ML-r²SCAN gives a (0001) slab of Al4 C3 Ga2 [P31m] a specific surface energy of 0.63 J/m^2.
ML-PBEsol gives a (110) slab of Ag6 Cd7 [I4/mmm] a specific surface energy of 0.82 J/m^2.
ML-r2SCAN+rVV10 gives the (041) surface of Ba7Te6As2Se8 [Pbam] a specific surface energy of 0.47 J/m^2.
ML-r²SCAN predicts that a (221) slab of Gd3 Li1 N4 [Pm3̄m] has a specific surface energy of 0.97 J/m^2.
ML-r²SCAN gives a (210) slab of Ge1 W1 Zr1 [Pnma] a specific surface energy of 1.99 J/m^2.
ML-PBEsol gives a (017) slab of B4 Hf2 Ta1 [Immm] a specific surface energy of 3.31 J/m^2.
ML-r²SCAN gives a (001) slab of Ni1 Sb2 Sr2 [C2/m] a specific surface energy of 0.48 J/m^2.
ML-r²SCAN predicts that a (101) slab of ordered Cd₂.₅Hg₂.₅Ir₆ [Amm2] has a specific surface energy of 1.07 J/m^2.